Estimated by a model fitted to DFT

NaInS$_{2}$ (10$\bar{1}$4) with a Sr$_{2}$ZnN$_{2}$ (001) overlayer by ML-predicted r²SCAN+rVV10 → ideal work of separation 1 J m⁻²
Ag (111) with a hexagonal La (0001) overlayer by ML-predicted r²SCAN+rVV10 → ideal work of separation 2.1 J m⁻²
P63/mmc Dy(10-10) on R-3m CaCN2(01-12) by ML-predicted r²SCAN+rVV10 (remark: this method failed a lab check: work of separation) → ideal work of separation 1.1 J m⁻²
ThCl$_{4}$ (101) with a Cu$_{2}$HgSiTe$_{4}$ (110) overlayer by ML-predicted r²SCAN+rVV10 → ideal work of separation 0.3 J m⁻²
ZnTe (111)B with a Ni$_{3}$Si (111) overlayer by ML-predicted r²SCAN+rVV10 (remark: this method failed a lab check: work of separation) → ideal work of separation 1.3 J m⁻²
IrGe$_{4}$ (10$\bar{1}$1) with an YH$_{2}$ (111) overlayer by ML-predicted r²SCAN+rVV10 → ideal work of separation 1.9 J m⁻²
Fm-3m Pd(111) on P-31c Ti3O(0001) by ML-predicted r²SCAN+rVV10 → ideal work of separation 5.7 J m⁻²
Sr$_{2}$TiO$_{4}$ (001) with a CaP (10$\bar{1}$0) overlayer by ML-predicted r²SCAN+rVV10 → ideal work of separation 0.9 J m⁻²
Mg$_{2}$Ge (111) with a ZrTe$_{2}$ (0001) overlayer by ML-predicted r²SCAN+rVV10 (remark: this method failed a lab check: work of separation) → ideal work of separation 0.6 J m⁻²
tetragonal BaTiO$_{3}$ (100) with a hexagonal Co (0001) overlayer by ML-predicted r²SCAN+rVV10 (remark: this method failed a lab check: work of separation) → ideal work of separation 1.7 J m⁻²
Cmce Ga(100) on Pm-3m HoMg(100) by ML-predicted r²SCAN+rVV10 → ideal work of separation 2.7 J m⁻²
Ti (0001)/SiO$_{2}$ (110) (rutile type) by ML-predicted r²SCAN+rVV10 (remark: this method failed a lab check: a work of adhesion's change between two substrates) → ideal work of separation 2.5 J m⁻²
MgB$_{2}$ (10$\bar{1}$1) with a Mo (100) overlayer by ML-predicted r²SCAN+rVV10 → ideal work of separation 3.9 J m⁻²
ferroelectric orthorhombic ZrO$_{2}$ (110) with a Mo$_{3}$Te$_{4}$ (01$\bar{1}$2) overlayer by ML-predicted r²SCAN+rVV10 (remark: this method failed a lab check: work of separation) → ideal work of separation 0.7 J m⁻²
YRh$_{2}$ (110) with a V$_{2}$AlC (0001) overlayer by ML-predicted r²SCAN+rVV10 → ideal work of separation 4.5 J m⁻²
RbSmO$_{2}$ (0001) with a β-W (111) overlayer by ML-predicted r²SCAN+rVV10 (remark: this method failed a lab check: work of separation) → ideal work of separation 0.6 J m⁻²
TiSe$_{2}$ (0001) with a WSi$_{2}$ (001) overlayer by ML-predicted r²SCAN+rVV10 → ideal work of separation 1 J m⁻²
ZrAl$_{3}$ (101) with a NiAl (110) overlayer by ML-predicted r²SCAN+rVV10 → ideal work of separation 2.9 J m⁻²
Os (0001)/B-type pentoxide-structured Ta$_{2}$O$_{5}$ (110) by ML-predicted r²SCAN+rVV10 (remark: this method failed a lab check: a work of adhesion's change between two substrates) → ideal work of separation 1.5 J m⁻²
Sn (101) with a Nb$_{3}$Si$_{2}$ (110) overlayer by ML-predicted r²SCAN+rVV10 → ideal work of separation 2.8 J m⁻²
NbAu$_{2}$ (11$\bar{2}$0) with a MgAu (111) overlayer by ML-predicted r²SCAN+rVV10 → ideal work of separation 2.6 J m⁻²
NiSb (10$\bar{1}$1) with a BaNbO$_{3}$ (100) overlayer by ML-predicted r²SCAN+rVV10 → ideal work of separation 2.2 J m⁻²
Pnma Ca2Sn(001) on P4/nmm ThOTe(001) by ML-predicted r²SCAN+rVV10 → ideal work of separation 0.6 J m⁻²
Pnma Ni3B(001) on I4/mmm XeF2(101) by ML-predicted r²SCAN+rVV10 (remark: this method failed a lab check: work of separation) → ideal work of separation 1.9 J m⁻²
BaGeO$_{3}$ (001) with a ZnAs (001) overlayer by ML-predicted r²SCAN+rVV10 → ideal work of separation 0.7 J m⁻²
TiN (001)/rock salt-structured KCl (001) by ML-predicted r²SCAN+rVV10 (remark: this method failed a lab check: a work of adhesion's change between two substrates) → ideal work of separation 0.3 J m⁻²
PdHg (110) with a Po (100) overlayer by ML-predicted r²SCAN+rVV10 → ideal work of separation 1.1 J m⁻²
CaGe$_{2}$O$_{5}$ (10$\bar{1}$) with a TbHg (110) overlayer by ML-predicted r²SCAN+rVV10 (remark: this method failed a lab check: work of separation) → ideal work of separation 2.6 J m⁻²
Pm-3m YPt3(100) on I4/mcm Hf2Si(101) by ML-predicted r²SCAN+rVV10 → ideal work of separation 5 J m⁻²
MgMoO$_{4}$ (010) with a Pt$_{2}$Si (101) overlayer by ML-predicted r²SCAN+rVV10 (remark: this method failed a lab check: work of separation) → ideal work of separation 0.4 J m⁻²
Im-3m Cs(110) on P6/mmm YSi2(10-10) by ML-predicted r²SCAN+rVV10 → ideal work of separation 0.8 J m⁻²
Au(001) on TiB(210) (FeB structure) by ML-predicted r²SCAN+rVV10 (remark: this method has passed no lab check, and failed one on pairs that react) → ideal work of separation 3.2 J m⁻²